CaSc2GeO6 [R3]
functional: ML-r2SCAN meta-GGA
CBM effective mass: 1.76 m_e

Ta2Ir2InSb [I4]
functional: ML-r2SCAN meta-GGA
CBM effective mass: 0.38 m_e

CsTlY2Se4 [P-6m2]
functional: ML-r²SCAN+rVV10
CBM effective mass: 0.80 m_e

Li3Tc2O8F [P-1]
functional: ML-r²SCAN+rVV10
CBM effective mass: 11.1 m_e

Mg4HfN4 [P2_12_12_1]
functional: ML-HSE06 with spin-orbit coupling where it matters
CBM effective mass: 0.35 m_e

Pb13H15N2O5VSe [P-1]
functional: ML-r²SCAN+rVV10
CBM effective mass: 0.85 m_e

Li3Y4V2InO13 [P4332]
functional: ML-r2SCAN meta-GGA
CBM effective mass: 7.5 m_e

In2WN4 [P1]
functional: ML-r2SCAN meta-GGA
CBM effective mass: 0.66 m_e

MoO(SO4) [P-1]
functional: ML-r²SCAN+U
CBM effective mass: 1.26 m_e

Li2BiScO6 [R-3]
functional: ML-r2SCAN meta-GGA
CBM effective mass: 0.83 m_e

RbLiCd3S4 [Cm]
functional: ML-r2SCAN meta-GGA
CBM effective mass: 0.258 m_e

Nb4SKr2F32 [C2/m]
functional: ML-r²SCAN+rVV10
CBM effective mass: 23.8 m_e

Cr2(NLi3)6(NLi2)3I3 [P63/mmc]
functional: ML-r²SCAN+rVV10
CBM effective mass: 1.40 m_e

Si5BiAuSe7O5 [P2_1]
functional: ML-r2SCAN meta-GGA
CBM effective mass: 1.04 m_e

Na2Sr4(O2)5 [P21/c]
functional: ML-r2SCAN meta-GGA
CBM effective mass: 1.69 m_e

C12H20MnN6O8Cr2 [C2/m]
functional: ML-r²SCAN+rVV10
CBM effective mass: 11.1 m_e